Estimates, from a fitted model

Table. ML-estimated a-axis lattice constant [Å].
Si3Fe (space group Pm-3m) 4.316
MgBaMo3O8 (space group P63mc) 5.895
ZnPPt5 (space group P4/mmm) 3.860
Zn0.3Cd0.7S (space group P63mc) 4.080
Y1.8Er0.2Fe17N3.1 (space group R-3m) 8.47
PrPd3C (space group Pm-3m) 4.208
Rb2InAgBr6 (space group Fm-3m) 11.04
CaCrGe4O10 (space group P4/ncc) 8.06